# Predictions of a model fitted to DFT for possibly hypothetical materials (not first-principles results)

[ML-HSE06 with spin–orbit coupling] interface of InSb with Zn0.25Mg0.75Te, (110) orientation, at the in-plane lattice constant of Cd0.375Mg0.625Te (remark: this method failed a lab check): barrier height for electrons going from InSb to Zn0.25Mg0.75Te = 1.03 eV
[ML-HSE06 with spin–orbit coupling] interface of In0.5Al0.5As0.1875P0.8125 with AlAs0.6875P0.3125, (001) orientation, at the in-plane lattice constant of GaAs (remark: this method failed a lab check): barrier height for electrons going from In0.5Al0.5As0.1875P0.8125 to AlAs0.6875P0.3125 = -0.21 eV